ML-r2SCAN+rVV10 with HSE06 band edges gives the K2PdCl6(111) (Fm-3m)/CuGaS2(110) (I-42d) heterojunction a conduction-band edge of K2PdCl6 above that of CuGaS2 of -1.33 eV.